Crystal & Theory & Free energy of segregation to grain boundaries [eV] \\
\hline
O in Ti at 550 K & ML-r²SCAN & -0.09 \\
Mo in the Ru matrix (T = 800 K) & ML-r²SCAN & -0.15 \\
Cd in the Pt matrix (T = 700 K) & ML-r²SCAN & -0.20 \\
Ir in the Al matrix (T = 450 K) & ML-r²SCAN & -0.63 \\
Ti in the Cu matrix (T = 750 K) & ML-r²SCAN & -0.43 \\
Li in the Cu matrix (T = 900 K) & ML-r²SCAN & -0.23 \\
Cd in the Pd matrix (T = 600 K) & ML-r²SCAN & -0.15 \\
La in W at 700 K & ML-r²SCAN & -2.70 \\
Ca in the Al matrix (T = 800 K) & ML-r²SCAN & -1.06 \\
Ta in the Ni matrix (T = 500 K) & ML-r²SCAN & -0.52 \\
Sr in the Ni matrix (T = 900 K) & ML-r²SCAN & -2.15 \\
Ca in the Ni matrix (T = 600 K) & ML-r²SCAN & -1.62 \\